Estimates for ideal, clean interfaces

VN(100) (Fm-3m)/ZrRu(110) (Pm-3m) junction by ML-r2SCAN+rVV10 → work of separation 2.83 J/m²
PtTe(0001) (R-3m)/Be(0001) (P6_3/mmc) junction by ML-r2SCAN+rVV10 → work of separation 0.66 J/m²
GaN(10-10) (P6_3mc)/Nd2O2Se(0001) (P-3m1) junction by ML-r2SCAN+rVV10 → work of separation 1.34 J/m²
YOF(0001) (R-3m)/Ba3Nb2O8(0001) (R-3m) junction by ML-r2SCAN+rVV10 → work of separation 0.29 J/m²
RuB2(001) (Pmmn)/HfB2(10-11) (P6/mmm) junction by ML-r2SCAN+rVV10 → work of separation 3.76 J/m²
Ta4AlC3(0001) (P6_3/mmc)/TeO3(01-12) (R-3c) junction by ML-r2SCAN+rVV10 (remark: this method failed a lab check: work of separation) → work of separation 8.23 J/m²
RbTmS2(10-11) (R-3m)/IrSb3(110) (Im-3) junction by ML-r2SCAN+rVV10 → work of separation 1 J/m²
Ca(100) (Fm-3m)/CrB4(001) (Pnnm) junction by ML-r2SCAN+rVV10 → work of separation 2.34 J/m²